Surrogate-model predictions

Formula & System & Method & Result \\
\hline
β-Si3N4 & Ti_Si-Na_i pair & estimated HSE06 & charge-neutral pair binding energy 2.58 eV \\
alpha-GaN & As occupying one Ga site adjacent to one Cu atom in an interstitial position & surrogate HSE06 & binding energy of the complex formed via As_Ga(0) + Cu_i(-1) → As_Ga–Cu_i(-1) 1.02 eV \\